Q: What does ML-r2SCAN+U give for C₄H₆NiO₆ in P2₁/c (for T = 300 K)?
A: The isotopically pure lattice thermal conductivity is 2.30 W/(m K).

Q: What does ML-DFT (r2SCAN) give for As4 Nd1 O12 Rb1 in C2/c (for T = 300 K)?
A: The isotopically pure lattice thermal conductivity is 1.23 W/(m K).

Q: What does ML-DFT (r2SCAN) give for a-HfO₂ with a NiCu metal gate, with 2 O/nm² at the interface (remark: a learned potential made the glass)?
A: The unrelaxed work of separation is 2.15 J/m².

Task: estimate the ML-DFT (r2SCAN) result for (In,Ta)Ox-inserted amorphous SiO₂/HfO₂ (inserted cations: 50% In, 50% Ta) (remark: a learned potential made the glass; this method failed a lab check; the HfO2 is largely crystalline).
Answer: threshold shift -0.124 V

Q: What does ML-DFT (r2SCAN) give for As1 B1 La1 Rh3 in Cmcm?
A: The estimated band gap is 0.00 eV.

Q: What does ML-r2SCAN+rVV10 give for Ba2 H2 O9 Si2 in I4̄3m?
A: The shear modulus is 26.5 GPa.

Q: What does ML-hybrid DFT (HSE06) give for Ba4 K3 Na5 O8 in Cm?
A: The estimated band gap is 3.66 eV.

Task: estimate the ML-DFT (r2SCAN) result for 78.8SiO₂-17.6Y₂O₃-3.6Ta₂O₅ glass (mol%) (remark: a learned potential made the glass).
Answer: estimated gap with tail states 4.44 eV

Q: What does ML-r2SCAN+rVV10 give for Si₀.₅₆B₀.₄₄O₀.₅₈N₀.₈ glass (remark: a learned potential made the glass)?
A: The Young's modulus is 132 GPa.

Q: What does ML-r2SCAN+rVV10 with HSE06 band edges give for Sb(0001) on Li2CO3(001) (zabuyelite structure)?
A: The electron barrier is 4.08 eV.

Q: What does ML-DFT (r2SCAN) give for Ga1 Mn2 Ti3 in P4/mmm?
A: The estimated band gap is 0.00 eV.

Q: What does ML-r2SCAN+rVV10 give for Ca3Ga6Sn3As4P8 in I-42m?
A: The mean lattice thermal conductivity with one isotope of each element at 300 K by the Boltzmann equation in r2SCAN is 2.23 W/(m K).

Task: estimate the ML-r2SCAN and HSE06 result for Ba3 La2 Mo1 O9 in P3̄m1.
Answer: static dielectric constant 54.2

Task: estimate the ML-DFT (r2SCAN) result for C12H17NO5S in P-1.
Answer: electronic permittivity by r2SCAN 2.66

Task: estimate the ML-r2SCAN on a learned potential's paths result for Ge vacancy migration in Ga1 Ge3 N5 in Pnma (ion charge: 2, path: the easiest).
Answer: migration barrier 1.78 eV

Task: estimate the ML-DFT (r2SCAN) result for Mo1 Ti2 in P6₂22.
Answer: estimated band gap 0.00 eV